Surrogate-model predictions for possibly hypothetical materials (not simulated directly)

Compound, Method, Remark, Static dielectric constant ε_0
B0.73Y0.16Ti0.11O1.555 glass, ML-r2SCAN, a learned potential made the glass, 8
"HfAlOxNy glass (Hf:Al = 71:29, O:N = 84:16)", ML-r2SCAN, a learned potential made the glass, 18
Hf0.66Ge0.16Si0.12In0.06O1.97 glass, ML-r2SCAN, a learned potential made the glass, 14
amorphous C51La49 oxide, ML-r2SCAN, a learned potential made the glass, 15
"SiYOxNy glass (Si:Y = 92:8, O:N = 61:39)", ML-r2SCAN, a learned potential made the glass, 6.7
amorphous 58BaO–20ZrO2–18HfO2–4SiO2 (mol%), ML-r2SCAN, a learned potential made the glass, 16
La0.93Zr0.07O1.535 glass, ML-r2SCAN, a learned potential made the glass, 27
amorphous Si73P9Y9B9 oxide, ML-r2SCAN, a learned potential made the glass, 4.7
amorphous Al71W16Pb6Sn7 oxide, ML-r2SCAN, a learned potential made the glass, 10
amorphous Si55Zn45 oxide, ML-r2SCAN, a learned potential made the glass, 6.9
amorphous As26Ge20Se54, ML-r2SCAN, a learned potential made the glass, 10
La0.93Ca0.07O1.465 glass, ML-r2SCAN, a learned potential made the glass, 26
La0.88Zr0.12O1.56 glass, ML-r2SCAN, a learned potential made the glass, 27
"SiAlYZrOxNy glass (Si:Al:Y:Zr = 53:19:18:10, O:N = 85:15)", ML-r2SCAN, a learned potential made the glass, 9
Hf0.42Si0.27Zr0.17Ge0.14O2 glass, ML-r2SCAN, a learned potential made the glass, 12
Al0.58Ta0.34Ti0.08O1.88 glass, ML-r2SCAN, a learned potential made the glass, 13